Neither calculated nor measured, every value below is a machine-learned model's estimate of what the named method would find. Some random noise has been added.

Note that the ML-predicted HSE06 binding energy (separated minus paired, all defects neutral) for a single Pd interstitial and interstitial Ni in adjacent positions in the 3C-SiC lattice is about 2.0 eV.
The ML-predicted HSE06 value of the binding energy (cost of moving the two defects far apart, all species neutral) for a defect pair in rutile SnO2 with the Sb_Sn substitutional defect next to the Mo-on-Sn substitution is 1.72 eV.
ML-predicted HSE06 predicts the binding energy (energy released when two neutral defects form a neutral pair) for a complex of N substituting for Te and Zr on the Zn sublattice at nearest-neighbour separation in zinc-blende ZnTe to be 3.3 eV.
Question: For Sb(0001) on fluorite-type SrF2(111) with Al at an areal density of 10.8 nm^-2 between them (remark: this method failed a lab check: a work of adhesion's change between two substrates), what is the work of separation (relaxed, with the impurity staying on whichever surface gives the lower energy) in ML-predicted r2SCAN+rVV10? Answer: about 0.45 J/m².
As for one Zn atom in an interstitial position with the Ge vacancy as its nearest neighbour in SiGe, the pair dissociation energy (energy needed to split the neutral pair into isolated neutral defects) with ML-predicted HSE06 comes out at 4.24 eV.
Turning to TiAl(101) deposited over an amount of F equivalent to 1/3 ML on CaO(001) (rock salt structure) (remark: this method failed a lab check: a work of adhesion's change between two substrates), the ML-predicted r2SCAN+rVV10 interfacial work of separation amounts to 0.7 J/m2.
What does ML-predicted r2SCAN give for the segregation energy per dopant atom of a single Ga atom replacing Si at an interface site in the BaGe6/Si(110) stack (remark: an idealized interface)? -0.66 eV.
At the ML-predicted r2SCAN level, the relaxed work of separation (cost per unit area of detaching the film, with the impurity on the more favourable face) for Au(001) in contact with rock salt-type NaF(001) across an interface containing Al at 12.4 atoms per nm² (remark: not checked against measurements) is 0.4 J/m².
We report the ML-predicted r2SCAN+rVV10 work of separation (relaxed, with the impurity staying on whichever surface gives the lower energy) for the La(111)/B-ended Ta2B(001) (CuAl2 structure) interface after the addition of 5.2 atoms/nm² of O (remark: this method has passed no lab check, and failed one on pairs that react) as 2.2 J/m2.
